Estimated by a model fitted to DFT

{"formula": "4H-SiC", "sg": "P63mc", "case": "Ga on Si's site next to N on Si's site", "xc": "ML-hybrid DFT (HSE06)", "remark": "shallow levels aren't counted", "E(−1/−2) - E_VBM [eV]": 2.99}
{"formula": "monoclinic HfO2", "sg": "P21/c, no. 14", "case": "complex of iodine on the oxygen site and arsenic on the hafnium site", "xc": "ML-predicted hybrid DFT (HSE06)", "remark": "shallow levels aren't counted", "E(0/−2) - E_VBM [eV]": 4.44}
{"formula": "α-quartz SiO2", "case": "complex of copper in an interstitial position and a silicon antisite on the oxygen site", "xc": "surrogate hybrid DFT (HSE06)", "remark": "shallow levels aren't counted", "E(+4/+3) - E_VBM [eV]": 0.54}
{"formula": "wurtzite BeO", "sg": "P63mc", "case": "Li on Be's site next to a vacancy of O", "xc": "estimated hybrid DFT (HSE06)", "remark": "shallow levels aren't counted", "E(0/−1) - E_VBM [eV]": 5.14}